# Learned estimates of DFT results (not calculations)

We ran ML-r²SCAN+rVV10 on a neutral Al vacancy in Al3Te4 (R-3m) (Al-rich) and found that its formation energy is -0.03 eV.
We ran ML-r²SCAN on CaLa₂Pd₄Ga₂ (001) (C2/m, monoclinic) and found that its WF is 2.52 eV.
When the (11-20) surface of MgIn2N2 (P63/mmc) (from the bulk band edges) is calculated with ML-r²SCAN, the ionization potential (IP) is 4.28 eV.
We ran ML-r²SCAN on amorphous Si65Al35 oxynitride with 37% N (remark: a learned potential made the glass) and found that its predicted electronic gap counting tail states is 3.62 eV.
When AgSn₃Se₄ (010) (Cmmm, orthorhombic) is calculated with ML-RPBE, the surface energy σ is 0.06 J/m^2.
When Ti₂Co₃Ni₁₇Sb₆As₄ (P-4, tetragonal) is calculated with ML-r²SCAN, the ω_p is 2.14 eV.
When Ti₂FeCoAg₂Ga₂ (P-4m2, tetragonal) is calculated with ML-r²SCAN, the modulus of rigidity (G) is 45.5 GPa.
When Hf4TiC5 (I4/m) is calculated with ML-r²SCAN, the bulk modulus B_0 is 248 GPa.
We ran ML-r²SCAN with HSE06 band edges on O on the As site (O_As) in RhSbAs (P2₁/c, monoclinic) (remark: further charges may be stable) and found that its (+/0) defect level above the top of the valence band is 0.26 eV.
We ran an ML model of the study of adsorption in HSE06+D4 (starting from r²SCAN's structures) on La₆Mn₄In₁₀Si₆Sn₉ (0001) (P-6m2, hexagonal) and found that its ΔE_N* (HSE06+D4) is 0.16 eV.
When CuZn₈Al₁₅O₃₂ (10-17) (R-3m, rhombohedral) (from the bulk band edges) is calculated with ML-HSE, the ionization potential (IP) is 7.69 eV.
We ran ML-r²SCAN+rVV10 on I4/mmm Ca4P2O(001) on Ama2 Sr2SnS4(010) (remark: this method failed a lab check) and found that its separation work is 0.82 J/m^2.
When GaSb(110) on Ca₃SnO(110) is calculated with ML-r²SCAN+rVV10 with HSE06 band edges, the valence band offset E_v(GaSb) − E_v(Ca₃SnO) is -0.57 eV.
We ran ML-r²SCAN on a-Nb₂O₅-B₂O₃ (50 mol% B₂O₃, balance Nb₂O₅) (remark: a learned potential made the glass) and found that its static relative permittivity is 12.0.
We ran ML-r²SCAN+rVV10 on C₁₀H₉BrO₅ (P-1, triclinic) and found that its ΔH_f is -0.38 eV per atom.
When Al(001) on BaWO4(001) (scheelite structure) is calculated with ML-r²SCAN+rVV10 with HSE06 band edges, the Schottky barrier Φ_n is 1.36 eV.
We ran ML-r²SCAN on a neutral Ge vacancy in LaCuGe (P-62m) (Ge-rich) and found that its formation energy is 2.40 eV.
When BaCdF₄ (Cmc2₁, orthorhombic) is calculated with ML-r²SCAN, the effective mass (holes) is 3.15 m0.
When a GaN channel with an a-Y₀.₈La₀.₂O₁.₅ dielectric is calculated with ML-r²SCAN with hybrid band edges (remark: a learned potential made the glass; this method failed a lab check), the conduction-band offset ΔE_c (barrier for electrons) is 1.47 eV.
We ran ML-r²SCAN and r²SCAN+rVV10 on BaSr₂Te₃ (Immm, orthorhombic) and found that its electronic dielectric constant is 5.36.
We ran ML-r²SCAN on ZnBiAuCl2O3 (P21/m) and found that its modulus of rigidity (G) is 18.4 GPa.
When W on Ta's site in HoTaO4 (C2/c) is calculated with ML-r²SCAN with HSE06 band edges (remark: further charges may be stable; 4f levels left out), the (+/0) defect level above the top of the valence band is 3.87 eV.
When (Ra,La)O_x-inserted amorphous SiO₂/HfO₂ (inserted cations: 75% Ra, 25% La) is calculated with ML-r²SCAN (remark: a learned potential made the glass; this method failed a lab check; the HfO2 is largely crystalline), the threshold voltage shift is -1.025 V.
We ran ML-r²SCAN on Mg₄₀Zn₄In₆Pt₅ (Pm-3n, cubic) and found that its bulk modulus B_0 is 54 GPa.